Neural-network predictions for possibly hypothetical materials (not calculations)

compound, symmetry, method, elastic constant (C44) [GPa]
hexagonal Zn6Sc2Dy, "P6/mmm, No. 191", ML-r2SCAN, 58